Estimates from a network trained on simulations for materials that may not exist

We ran ML-r²SCAN on glassy Si19.2B13Sc4O63.8 (remark: a learned potential made the glass) and found that its static dielectric constant is 4.6.
When amorphous Al53Ba36Fe11 oxide is calculated with ML-r²SCAN (remark: a learned potential made the glass), the static dielectric constant is 11.
We ran ML-r²SCAN on glassy Si25.6Ba5.3Al2.1P2.1O64.9 (remark: a learned potential made the glass) and found that its static dielectric constant is 5.8.
When glassy B23.6Al12.2Ge3.5O60.7 is calculated with ML-r²SCAN (remark: a learned potential made the glass), the static dielectric constant is 4.9.
We ran ML-r²SCAN on glassy Ga21Sn15.8O63.2 (remark: a learned potential made the glass) and found that its static dielectric constant is 13.
We ran ML-r²SCAN on amorphous Zr43Pd37H13O7 at 2.185 g/cm³ (remark: a learned potential made the glass) and found that its static dielectric constant is 18.
When amorphous Ge51S30W14Se5 is calculated with ML-r²SCAN (remark: a learned potential made the glass), the static dielectric constant is 20.
We ran ML-r²SCAN on glassy Hf14.5Si13.1Ti4Al2O66.3 (remark: a learned potential made the glass) and found that its static dielectric constant is 11.